Estimates, from a fitted model

# ML-estimated Young modulus [GPa]; ML-estimated bulk modulus [GPa]; ML-estimated rigidity [gigapascals]; ML-estimated heat of formation [eV/atom]
TiSi<sub>1.8</sub>Ge<sub>0.2</sub> | 264, 144, 113, -0.57
Zr<sub>0.6</sub>Y<sub>0.4</sub>O<sub>1.926</sub> | 231, 165, 91, -3.8
Ti<sub>2</sub>Al<sub>0.53</sub>Sn<sub>0.47</sub>C | 253, 149, 107, -0.78
RhFe<sub>2.62</sub>Si<sub>0.38</sub>C | 211, 213, 80, -0.15
Zr4N | 171, 127, 66, -0.9
Ir<sub>3</sub>In | 221, 253, 83, -0.06
Cr<sub>2</sub>CoO<sub>2</sub> | 182, 148, 71, -1.4
Ti<sub>0.69</sub>CW<sub>0.31</sub> | 520, 289, 221, -0.76
Ba2LaNdO4 | 113, 91, 43.2, -3.1
Na24Ge136 | 72, 57, 28.8, -0.03
Ta<sub>4</sub>AuS<sub>3</sub> | 151, 153, 58, -0.75
Co<sub>3</sub>AlC | 256, 201, 101, -0.22
Os0.74W0.26C | 508, 388, 216, 0.01
Ti<sub>0.54</sub>Ta<sub>0.22</sub>V<sub>0.24</sub>N<sub>0.01</sub>C<sub>0.99</sub> (space group Fm-3m, no. 225) | 485, 270, 205, -0.8
RbSmCoO<sub>3</sub> | 81, 73, 31.1, -2.4
Cr2Ge2Ho | 122, 97, 47.8, -0.47
K<sub>0.8</sub>Rb<sub>0.2</sub>TeF<sub>5</sub> | 23.8, 15.9, 9.5, -2.5
NTaV | 375, 276, 147, -1.0
Sc2Tl3Fe3O12 | 170, 174, 64, -1.9
Ni3Be2S5 | 114, 92, 43.9, -0.70
H<sub>3</sub>C<sub>5</sub>O<sub>0.15</sub>Se<sub>0.85</sub>N<sub>3</sub> | 13.2, 10.7, 5.2, 0.23
Y<sub>0.85</sub>Ho<sub>0.15</sub>B<sub>2</sub>C<sub>2</sub> | 241, 122, 98, -0.52
Se<sub>7</sub>Co<sub>6</sub> | 106, 82, 40.4, -0.33
Eu<sub>2</sub>S<sub>3</sub> | 85, 81, 33.7, -2.2
Ti<sub>3</sub>Si<sub>0.3</sub>Ge<sub>0.7</sub>C<sub>2</sub> | 317, 178, 133, -0.9
Mg<sub>6</sub>TiV<sub>2</sub>Sn<sub>3</sub>O<sub>19</sub> | 182, 133, 69, -2.6
Cr<sub>0.1</sub>Hf<sub>0.9</sub>C<sub>0.967</sub> (space group Fm-3m, no. 225) | 434, 243, 186, -1.0
PtCo<sub>5</sub> | 226, 203, 84, -0.06
FePt0.17Ni0.83 | 194, 177, 74, -0.10
NaAl<sub>0.9</sub>Ti<sub>0.1</sub>Ge | 52, 39.2, 21.5, -0.28
Cu<sub>2</sub>Ga<sub>0.06</sub>Ge<sub>0.94</sub>Se<sub>3</sub> (space group Imm2, no. 44) | 55, 48.0, 21.9, -0.31
HNbCO | 182, 122, 72, -1.2